{"formula": "NiAl(110)/ErAuSn(110)", "xc": "ML-r²SCAN+rVV10 with HSE06 band edges", "remark": "this method failed a lab check; 4f levels left out", "barrier height ΦBn [eV]": 0.04}